Rough figures, taken from calculations and perturbed at random

| Crystal | Symmetry | System | Theory | (0/−2) CTL above the VBM [eV] |
|---|---|---|---|---|
| monoclinic HfO<sub>2</sub> | P2<sub>1</sub>/c, monoclinic | defect pair of interstitial hydrogen and an yttrium-for-hafnium substitution | approximate DFT-HSE06 | 5.01 |